Approximate values from a learned model for materials that may not exist (not calculations):

Within ML-DFT-r2SCAN, BiMnSbO [P4/nmm, #129] (remark: without LO-TO splitting) is found to have a highest zone-center phonon of 398 cm-1.
Ag$_{3}$AlP$_{2}$ [Cmce, #64] was studied in ML-r2SCAN+rVV10 (remark: without LO-TO splitting), where its highest zone-center phonon equals 417 cm-1.
Ba3AlF9 [I212121] was studied in ML-DFT-r2SCAN (remark: without LO-TO splitting), where its highest zone-center phonon equals 627 cm-1.
Within ML-DFT-r2SCAN, SrCaMgF6 [P-31c] (remark: without LO-TO splitting) is found to have a highest zone-center phonon of 509 cm-1.